These calculated values have been blurred a little, so none is exact

compound  system  theory  binding energy Eb for (As(N)–Si(Ga))[+] formed from As(N)[0] + Si(Ga)[+] (isolated defects minus complex) [eV]
wurtzite GaN  As replacing N paired with Si replacing Ga  approximate DFT-HSE06  -0.05